Surrogate-model predictions:

| crystal | space group | method | estimated energy gap [eV] |
|---|---|---|---|
| monoclinic Ra(BF4)2 | No. 12 | ML-DFT (r2SCAN) | 7.71 |